formula & theory & remark & φ$_{Bn}$ [eV] \\
\hline
CdCN$_{2}$(01$\bar{1}$2) covered by NbP(103) & ML-r2SCAN+rVV10 with HSE06 band edges & this method failed a lab check & 2.12 \\
AlP(110) covered by tetragonal MoO$_{2}$(100) & ML-r2SCAN+rVV10 with HSE06 band edges & this method failed a lab check & 1.11 \\
hexagonal BN(0001) covered by SrSn(010) & ML-r2SCAN+rVV10 with HSE06 band edges & this method failed a lab check & 0.53 \\
Fm-3m Au(110) on R-3m GeSb2Te4(0001) & ML-r2SCAN+rVV10 with HSE06 band edges & this method failed a lab check & -0.04 \\
Cmcm BaPd(010) on Cmcm InPO4(112) & ML-r2SCAN+rVV10 with HSE06 band edges & this method failed a lab check & 0.77 \\
P6/mmm LaZn5(10-10) on Pm-3m KNiF3(100) & ML-r2SCAN+rVV10 with HSE06 band edges & this method failed a lab check & 2.06 \\
Si(110) covered by NbRh$_{3}$(110) & ML-r2SCAN+rVV10 with HSE06 band edges & this method failed a lab check & 0.70 \\
I4/mcm Hf2Si(211) on Fm-3m Li2S(111) & ML-r2SCAN+rVV10 with HSE06 band edges & this method failed a lab check & 1.22 \\
cubic ZrO$_{2}$(111) covered by LaPd$_{3}$(100) & ML-r2SCAN+rVV10 with HSE06 band edges & this method failed a lab check & 1.24 \\
ε-GaSe(0001) covered by NbSe$_{2}$(0001) & ML-r2SCAN+rVV10 with HSE06 band edges & this method failed a lab check & 1.75 \\
As$_{2}$Te$_{3}$(001) covered by Ti$_{2}$GaN(0001) & ML-r2SCAN+rVV10 with HSE06 band edges & this method failed a lab check & 0.07 \\
t-ZrO$_{2}$(001) covered by Ta$_{2}$N(10$\bar{1}$0) & ML-r2SCAN+rVV10 with HSE06 band edges & this method failed a lab check & 1.31 \\
cubic ZnS(110) covered by TiB$_{2}$(10$\bar{1}$2) & ML-r2SCAN+rVV10 with HSE06 band edges & this method failed a lab check & 1.21 \\
Rh$_{2}$O$_{3}$(001) covered by NbP(001) & ML-r2SCAN+rVV10 with HSE06 band edges & this method failed a lab check & 1.02 \\
Rb$_{2}$PtC$_{2}$(10$\bar{1}$0) covered by VH$_{2}$(111) & ML-r2SCAN+rVV10 with HSE06 band edges & this method failed a lab check & 1.53 \\
I4/mmm MoSi2(101) on F-43m AlSb(110) & ML-r2SCAN+rVV10 with HSE06 band edges & this method failed a lab check & 0.76 \\
Pm-3m HoMg(100) on P63mc ScN(10-10) & ML-r2SCAN+rVV10 with HSE06 band edges & this method failed a lab check; 4f levels left out & 0.71 \\
P63/mmc Co(10-10) on R-3m KYS2(10-11) & ML-r2SCAN+rVV10 with HSE06 band edges & this method failed a lab check & 0.86 \\
HgI$_{2}$(001) covered by Th(100) & ML-r2SCAN+rVV10 with HSE06 band edges & this method failed a lab check & 0.00 \\
MnF$_{2}$(100) covered by MoN(10$\bar{1}$0) & ML-r2SCAN+rVV10 with HSE06 band edges & this method failed a lab check & 2.23 \\
Sb$_{2}$Te$_{3}$(0001) covered by GdSb(100) & ML-r2SCAN+rVV10 with HSE06 band edges & this method failed a lab check; 4f levels left out & -0.26 \\
Ca$_{3}$Ti$_{2}$O$_{7}$(100) covered by A15 W(100) & ML-r2SCAN+rVV10 with HSE06 band edges & this method failed a lab check & 0.25 \\
Pm-3m TiRu(110) on P213 RuSi(100) & ML-r2SCAN+rVV10 with HSE06 band edges & this method failed a lab check & 0.48 \\
Bi$_{2}$Te$_{2}$Se(0001) covered by Cr$_{5}$B$_{3}$(112) & ML-r2SCAN+rVV10 with HSE06 band edges & this method failed a lab check & -0.60 \\
CaCd$_{2}$As$_{2}$(0001) covered by V$_{2}$AlC(0001), fit 2 & ML-r2SCAN+rVV10 with HSE06 band edges & this method failed a lab check & 0.20 \\
CaMoO$_{4}$(001) covered by Ti$_{5}$Al$_{2}$C$_{3}$(0001) & ML-r2SCAN+rVV10 with HSE06 band edges & this method failed a lab check & 0.43 \\
KTaO$_{3}$(110) covered by Zr$_{5}$Al$_{3}$C(10$\bar{1}$0) & ML-r2SCAN+rVV10 with HSE06 band edges & this method failed a lab check & -0.30 \\
SrTa$_{4}$O$_{11}$(11$\bar{2}$0) covered by Cu(100) & ML-r2SCAN+rVV10 with HSE06 band edges & this method failed a lab check & 1.34 \\
BaSiF$_{6}$(11$\bar{2}$0) covered by NbB$_{2}$(0001) & ML-r2SCAN+rVV10 with HSE06 band edges & this method failed a lab check & 3.53 \\
MgSc$_{2}$S$_{4}$(100) covered by Ta$_{2}$Se$_{3}$(10$\bar{1}$) & ML-r2SCAN+rVV10 with HSE06 band edges & this method failed a lab check & 0.41 \\
Fm-3m HfB12(110) on R-3 CaPdF6(01-12) & ML-r2SCAN+rVV10 with HSE06 band edges & this method failed a lab check & 1.02 \\
SnF$_{3}$(100) covered by TiAl(001) & ML-r2SCAN+rVV10 with HSE06 band edges & this method failed a lab check & 0.85 \\